Machine-learning estimates, not calculations

Q: What does estimated r2SCAN+rVV10 give for bcc W(110) on top of Chevrel-phase Mo3Te4(10-11)?
A: The ideal work of separation (W_sep) is 2.13 J/m².

Task: estimate the estimated r2SCAN+rVV10 result for Fm-3m Ag(110) on P4/nmm BiOI(001) (remark: this method failed a lab check: work of separation).
Answer: ideal work of separation (W_sep) 0.53 J/m²

Task: estimate the estimated r2SCAN+rVV10 result for hexagonal AuSn(10-11) on top of cubic RbCl(100) (remark: this method failed a lab check: work of separation).
Answer: ideal work of separation (W_sep) 0.4 J/m²

Q: What does estimated r2SCAN+rVV10 give for orthorhombic W2C(111) on top of hexagonal Hf(10-10)?
A: The ideal work of separation (W_sep) is 4.99 J/m².

Q: What does estimated r2SCAN+rVV10 give for I4/mmm ZrH2(101) on Immm K2PtS2(011) (remark: this method failed a lab check: work of separation)?
A: The ideal work of separation (W_sep) is 0.61 J/m².

Q: What does estimated r2SCAN+rVV10 give for bcc Cs(110) on top of trigonal SrMg2As2(0001) (remark: this method failed a lab check: work of separation)?
A: The ideal work of separation (W_sep) is 0.28 J/m².

Q: What does estimated r2SCAN+rVV10 give for tetragonal PdHg(110) on top of rhombohedral Bi(01-12)?
A: The ideal work of separation (W_sep) is 1.17 J/m².

Task: estimate the estimated r2SCAN+rVV10 result for Pm-3m MgAu(100) on Fm-3m SrS(100) (remark: this method failed a lab check: work of separation).
Answer: ideal work of separation (W_sep) 0.75 J/m²